{"formula": "Sc2O3", "sg": "R-3c", "case": "Mg on the Sc site (Mg_Sc)", "xc": "ML-DD-RSH-CAM", "remark": "further charges may be stable", "acceptor ionization energy (-1/0) [eV]": 1.67}
{"formula": "amorphous In66N34 at 2.403 g/cm³", "xc": "ML-r2SCAN+rVV10", "remark": "a learned potential made the glass", "formation energy [eV per atom]": 0.00}
{"formula": "La6CP2", "sg": "P21/c", "xc": "ML-r2SCAN+rVV10", "bulk modulus K [GPa]": 46.2}
{"formula": "Cu2ZnBaTe4", "sg": "I-42m", "case": "(211) surface", "xc": "ML-r2SCAN+rVV10", "surface energy per unit area [J/m^2]": 0.44}
{"formula": "Zr4GaTi2P", "sg": "P-6m2", "xc": "ML-r2SCAN", "estimated energy gap [eV]": 0.00}
{"formula": "AlAs0.5Sb0.5/Al0.6875Ga0.3125Sb on GaSb(001)", "xc": "ML-HSE06 with spin–orbit coupling", "remark": "this method failed a lab check", "VBO (AlAs0.5Sb0.5 relative to Al0.6875Ga0.3125Sb) [eV]": -0.33}
{"formula": "Zn0.25Cd0.75Se0.3125Te0.6875–Mg0.8125Zn0.1875Te heterointerface on a (110) MgSe0.1875Te0.8125 substrate", "xc": "ML-HSE06 with spin–orbit coupling", "remark": "this method failed a lab check", "CBO (Zn0.1875Mg0.8125Te relative to Zn0.25Cd0.75Se0.3125Te0.6875) [eV]": 1.16}
{"formula": "NiSi2 (111)/TeO3 (01-12) interface", "xc": "ML-r2SCAN+rVV10", "remark": "this method failed a lab check", "separation work [J/m^2]": 4.56}
{"formula": "Sc2Mn2Ge2C(31-1)", "sg": "C2/m", "xc": "ML-RPBE", "DFT (RPBE) adsorption energy for N* [eV]": -0.68}
{"formula": "TeGeO3", "sg": "P-1", "xc": "ML-r2SCAN+U, with HSE06's ε∞", "ε_s": 10.0}
{"formula": "TiH2/AlGaN2 (0001) interface", "xc": "ML-r2SCAN with HSE06 band edges", "remark": "this method failed a lab check", "Schottky barrier to the conduction band [eV]": 1.52}
{"formula": "InP (100)/TbN (100) heterojunction", "xc": "ML-r2SCAN+rVV10 with HSE06 band edges", "remark": "4f levels left out", "VBO (InP relative to TbN) [eV]": 0.22}
{"formula": "Ni-Zr glass (12 at.% Zr, balance Ni)", "xc": "ML-r2SCAN", "remark": "a learned potential made the glass", "mass density [g/cm³]": 8.75}
{"formula": "R-3m CuRhO2(01-12) on P-3m1 BaMg2As2(0001)", "xc": "ML-r2SCAN+rVV10 with HSE06 band edges", "VBO (CuRhO2 relative to BaMg2As2) [eV]": -0.61}
{"formula": "CsZnIn2F7", "sg": "Cmmm", "xc": "ML-r2SCAN", "average electron effective mass [m_0]": 0.70}
{"formula": "AgAs2O4(ORb)·Rb2O", "sg": "Fdd2", "xc": "ML-r2SCAN", "remark": "without LO-TO splitting", "ω_max(Γ) [cm-1]": 874}
{"formula": "NaSr2Sb5Te8Se2(131)", "sg": "Cmcm", "case": "from the bulk band edges", "xc": "ML-HSE06", "E_vac − E_VBM [eV]": 4.63}
{"formula": "YbAuInGa", "sg": "Pnma", "case": "(010) surface", "xc": "ML-RPBE", "OH adsorption energy using the revised PBE functional of Hammer, Hansen and Nørskov [eV]": -1.27}
{"formula": "LaScO3–AgNbO3 heterointerface on a (001) SrHf0.5Ge0.5O3 substrate", "xc": "an ML model of a dielectric-dependent hybrid with spin–orbit coupling", "remark": "this method failed a lab check", "VBO (LaScO3 relative to AgNbO3) [eV]": -0.84}
{"formula": "LaY14Zr", "sg": "P4/mmm", "xc": "ML-r2SCAN", "shear modulus [GPa]": 22.5}
{"formula": "Os(0001) on LaInO3(100) (orthorhombic perovskite structure)", "xc": "ML-r2SCAN+rVV10", "remark": "this method failed a lab check", "ideal work of separation (W_sep) [J/m^2]": 2.08}
{"formula": "CaLa6Mg9AlGe3Pt12", "sg": "P-4m2", "xc": "ML-r2SCAN", "bulk modulus K [GPa]": 93}
{"formula": "GdZn2Ga2BiO8", "sg": "R-3m", "xc": "ML-r2SCAN+U and HSE06", "ε_s": 18.8}
{"formula": "TlI (010) covered by FePd (001)", "xc": "ML-r2SCAN+rVV10 with HSE06 band edges", "remark": "this method failed a lab check", "Schottky barrier to the conduction band [eV]": 0.65}